Approximate values: calculated results with some random noise added.

What does approximate r2SCAN+rVV10 with HSE06 band edges give for the CBO (SnS2 relative to PtSSe) of 1L-SnS2/1L-PtSSe? about -1.05 eV.
We report the approximate HSE06 E_CBM - E(-/+) for a vacancy–Cu defect pair (VO–CuZn) in wurtzite ZnO (P6_3mc) as about 0.12 eV.
If you need the CBO (CuAlTe2 relative to AgIn5Se8) for a CuAlTe2(001) [I-42d]/AgIn5Se8(001) [P-42m] heterostructure, approximate r2SCAN+rVV10 with HSE06 band edges gives 0.78 eV.
In approximate HSE06 with spin–orbit coupling, the VBO (Cd0.4375Mg0.5625S0.4375Te0.5625 relative to Hg0.25Zn0.75Se0.1875Te0.8125) associated with Cd0.4375Mg0.5625S0.4375Te0.5625/Hg0.25Zn0.75Se0.1875Te0.8125 on ZnTe(001) is -0.4 eV.
We consider the Ge-for-Al or Ge-for-Ga substitution at the heterointerface of Al0.5Ga0.5As on (001)-oriented GaAs (1.56×10¹⁴ cm⁻²), for which the approximate HSE06 ΔE_seg (Al0.5Ga0.5As bulk → interface) is 0.05 eV.
